Estimated by a model fitted to DFT

ML-predicted r²SCAN+rVV10 gives a hcp Os(10-10)/cubic NiAl(110) stack an ideal work of separation of 4.38 J m⁻².